| Compound | Space group | Theory | Colour CIELAB (L*) |
|---|---|---|---|
| Bi1 Si2 Y5 | I4/mcm, no. 140 | ML-r2SCAN | 71.4 |